| compound | symmetry | case | method | result |
|---|---|---|---|---|
| Dy3BeFeS7 | P63 | temp. 300 K | ML-r2SCAN | four phonon percent of heat carrying phonons scattering 6.3 |
| CaCoIn | P-62m | - | ML-r2SCAN | Poisson ratio 0.275 |